Estimates for ideal, clean interfaces

Formula & Method & Remark & Ideal work of separation [J/m^2] \\
\hline
Ni(001)/WB(112) stack & estimated r²SCAN+rVV10 & this method has passed no lab check, and failed one on pairs that react & 4.72 \\